Machine-learning estimates for known or invented materials (not first-principles results).

Calculations on a film of cubic CsF(100) on cubic ScPdSb(110) with ML-r²SCAN+rVV10 (remark: this method failed a lab check) yield an ideal work of separation (W_sep) of 0.71 J m-2. With ML-r²SCAN+rVV10, we obtain for a film of cubic MgAg(111) on monoclinic BiVO4(11-1) (remark: this method failed a lab check) an ideal work of separation (W_sep) of 1.44 J m-2. Calculations on a film of 3C-Ag(111) on cubic NaF(100) with ML-r²SCAN+rVV10 (remark: this method failed a lab check) yield an ideal work of separation (W_sep) of 0.37 J m-2. With ML-r²SCAN+rVV10, we obtain for a film of body-centered cubic W(110) on B2 NdHg(110) (remark: this method failed a lab check) an ideal work of separation (W_sep) of 3.05 J m-2.